Estimated by a model fitted to DFT

estimated hybrid DFT (HSE06) run on monoclinic HfO2 in P21/c, interstitial Cu next to interstitial Cu (remark: shallow levels aren't counted) finished: (-2/0) thermodynamic transition level below the conduction band edge = 0.56 eV
ML-predicted hybrid DFT (HSE06) run on 4H-SiC in P63mc, C_i-Ni_i associate (remark: shallow levels aren't counted) finished: (-2/-1) thermodynamic transition level above the valence band edge = 2.72 eV
surrogate hybrid DFT (HSE06) run on θ-Al2O3 in C2/m, interstitial Al next to interstitial Al finished: E_bind (> 0 is attractive) for Fermi level in the middle of the gap = -2.84 eV